Neural-network predictions (not simulated directly):

ML-r2SCAN+rVV10 gives monoclinic C3I2O3U in C2/m a hole mass of 4.5 m_e.
ML-r2SCAN meta-GGA predicts that tetragonal GaPt2SbTa2 in I-42d has a hole mass of 0.92 m_e.
ML-r2SCAN meta-GGA gives hatchite (AgAs2PbS5Tl) a hole mass of 1.68 m_e.
ML-r2SCAN meta-GGA predicts that trigonal BaO8P2Ti in P-3m1 has a hole mass of 3.06 m_e.